Approximate values from a learned model (not simulated directly)

[ML-RPBE] rhombohedral RbLuO₂(101̄1) slab [No. 166]: RPBE ΔE_ads(*O) = 1.7 eV